Formula; Space group; System; Functional; Remark; Result
barium tetratitanate; No. 59; Al_{i}; an ML model of the study of a defect (r2SCAN, against HSE06's band edges, with one trapped carrier's self-interaction removed); further charges may be stable; defect's formation energy in mid-gap, under the growth that favours it -2.7 eV
GeSiTe glass (atomic ratio Ge:Si:Te = 23:16:61); -; -; an ML model of a learned potential; -; density 4.8 g/cm³
MgO(100)/TaS2(0001); -; -; ML-r2SCAN+rVV10; this method failed a lab check; work of separation 0.5 J/m²
LaPt5 contact to β-Ga2O3(001); -; -; ML-r2SCAN with HSE06 band edges; this method failed a lab check; electron barrier 0.6 eV
Sc4Mn8Fe3Ni3; No. 156; -; ML-DFT (r2SCAN); -; formation energy -0.1 eV per atom
Fm-3m TbN(100) on P-4m2 InGaP2(112) [zincblende (110)]; -; -; ML-r2SCAN+rVV10 with HSE06 band edges; 4f levels left out; valence offset (film less substrate) 0.0 eV
Y3HfBi5; No. 193; neutral V_{Hf}, Hf-rich chemical potentials; ML-r2SCAN+rVV10; -; formation energy 1.6 eV
Ca2LaMoO5N; No. 4; K_{N}, in the growth environment that most promotes this defect; ML-r2SCAN with HSE06 band edges; further charges may be stable; formation energy with Fermi level in mid gap 3.3 eV
PtCoO2(11−20) (delafossite structure)–Cr(110) interface; -; -; ML-r2SCAN+rVV10; this method failed a lab check; work of separation 3.8 J/m²
α-titanium silicocarbide(10-10); -; -; ML-RPBE; -; adsorption energy of N by RPBE -1.0 eV
Ge2HgS3; No. 67; -; ML-hybrid DFT (HSE06); -; predicted band gap 1.4 eV
MgAlNbWN4; No. 156; -; ML-DFT (r2SCAN); -; bulk modulus 277 GPa
Cu3Ga; No. 194; -; ML-r2SCAN, quasi-harmonic to first order; -; mean linear thermal expansion at 300 K by r2SCAN 17 10⁻⁶/K
strontium molybdate(IV); No. 2; -; ML-hybrid DFT (HSE06); -; electronic permittivity 7.6
CaMgAlNbN4; Pc; (10-1) surface; ML-DFT (r2SCAN); -; ionization potential 3.9 eV
ordered ZrSn1.5Si0.5(001); No. 51; -; ML-r2SCAN+rVV10; -; work function 4.3 eV
ordered Mg0.8Hg0.2S(110); No. 87; -; ML-r2SCAN+rVV10; -; surface energy 0.6 J/m²
Mg2Ag6Zn3; No. 12; -; ML-DFT (r2SCAN); -; shear modulus 25 GPa
CsSc12Cd2Ir3Br17; No. 166; -; ML-r2SCAN+rVV10; -; formation energy -1.6 eV per atom
SrSc4Al5; No. 123; -; ML-DFT (r2SCAN); -; shear modulus 37 GPa
ordered Hg0.75Zn0.25S; No. 152; -; ML-r2SCAN+rVV10; without LO-TO splitting; highest zone-center phonon frequency 346 cm⁻¹
LaZnSn(10-14); No. 194; -; ML-DFT (r2SCAN); -; work function 3.7 eV
RbTcO4; I41/a; -; ML-PBE0; -; static dielectric constant 5.1
CsAg3S2; P-3m1; -; ML-r2SCAN and r2SCAN+rVV10; -; static dielectric constant 7